Estimated by a model fitted to DFT

## Fe3O4 (100) [Fd-3m] deposited on LaNi2 (100) [Fd-3m]
ML-estimated r2SCAN+rVV10 results
work of separation per unit area: 2.4 J m-2

## Pm-3m YPt3(100) on Fd-3m LuRh2(100)
ML-estimated r2SCAN+rVV10 results
work of separation per unit area: 4.59 J m-2

## CuTe (001) [Pmmn] deposited on In2Ge2O7 (110) [C2/m]
ML-estimated r2SCAN+rVV10 results
remark: this method failed a lab check: work of separation
work of separation per unit area: 0.33 J m-2

## TiAlN2 (001) [P4/mmm] [rock salt (100)] deposited on NiB (111) [Cmcm]
ML-estimated r2SCAN+rVV10 results
work of separation per unit area: 2.55 J m-2

## Pm-3m VTc(111) on Cmcm DyCl3(010)
ML-estimated r2SCAN+rVV10 results
remark: this method failed a lab check: work of separation
work of separation per unit area: 1.16 J m-2

## P63/mmc AuSn(10-10) on I41/amd Mo2N(001)
ML-estimated r2SCAN+rVV10 results
work of separation per unit area: 2.29 J m-2

## WSi2 (001) [I4/mmm] deposited on Sr2Sn (001) [Pnma]
ML-estimated r2SCAN+rVV10 results
remark: this method failed a lab check: work of separation
work of separation per unit area: 1.82 J m-2

## P4/mmm MnPt(101) on Fm-3m Ca(110)
ML-estimated r2SCAN+rVV10 results
work of separation per unit area: 2.23 J m-2

## HoS (100) [Fm-3m] deposited on NbBO4 (110) [I4_1/amd]
ML-estimated r2SCAN+rVV10 results
remark: this method failed a lab check: work of separation
work of separation per unit area: 1.26 J m-2

## Ta2C (01-11) [P-3m1] deposited on Ba3SnO (100) [Pm-3m]
ML-estimated r2SCAN+rVV10 results
work of separation per unit area: 2 J m-2

## I4/mcm Ir3Si(110) on Fm-3m Co2FeAl(110)
ML-estimated r2SCAN+rVV10 results
work of separation per unit area: 4.95 J m-2

## ZrRu (110) [Pm-3m] deposited on ScS (100) [Fm-3m]
ML-estimated r2SCAN+rVV10 results
work of separation per unit area: 2 J m-2

## Mo (110) [Im-3m] deposited on BaCu4S3 (021) [Cmcm]
ML-estimated r2SCAN+rVV10 results
remark: this method failed a lab check: work of separation
work of separation per unit area: 2.71 J m-2

## GaAs (111)B [F-43m] deposited on MgBe2N2 (0001) [P-3m1]
ML-estimated r2SCAN+rVV10 results
work of separation per unit area: 0.63 J m-2

## Be (10-10) [P6_3/mmc] deposited on YTaO4 (001) [P2/c]
ML-estimated r2SCAN+rVV10 results
remark: this method failed a lab check: work of separation
work of separation per unit area: 1.57 J m-2

## R-3m As(0001) on P63/mmc GaS(0001)
ML-estimated r2SCAN+rVV10 results
remark: this method failed a lab check: work of separation
work of separation per unit area: 0.29 J m-2

## P-62m Pd2Si(10-10) on P63mc CdSe(10-10)
ML-estimated r2SCAN+rVV10 results
remark: this method failed a lab check: work of separation
work of separation per unit area: 1.13 J m-2

## Pd7Se2 (001) [P2_1/c] deposited on Pd (100) [Fm-3m]
ML-estimated r2SCAN+rVV10 results
work of separation per unit area: 3.01 J m-2

## MgTe2 (110) [Pa-3] deposited on BeTe (110) [F-43m]
ML-estimated r2SCAN+rVV10 results
work of separation per unit area: 0.45 J m-2

## Fm-3m NiSi2(111) on Cmmm Ta5B6(010)
ML-estimated r2SCAN+rVV10 results
work of separation per unit area: 3.36 J m-2

## Re (10-11) [P6_3/mmc] deposited on Y2BiO2 (103) [I4/mmm]
ML-estimated r2SCAN+rVV10 results
work of separation per unit area: 2.21 J m-2

## ZrIr3 (111) [Pm-3m] deposited on YCu5 (10-10) [P6/mmm]
ML-estimated r2SCAN+rVV10 results
work of separation per unit area: 3.82 J m-2

## LiGa (110) [Fd-3m] deposited on LaZn (110) [Pm-3m]
ML-estimated r2SCAN+rVV10 results
work of separation per unit area: 1.65 J m-2

## Os (10-10) [P6_3/mmc] deposited on Ba4Sb2O (001) [I4/mmm]
ML-estimated r2SCAN+rVV10 results
remark: this method failed a lab check: work of separation
work of separation per unit area: 1.62 J m-2